Estimated by a model fitted to DFT

compound, method, ideal work of separation (W_sep) [J/m2]
TmTl(110) with a PrCd(110) overlayer, ML-r2SCAN+rVV10, 2.05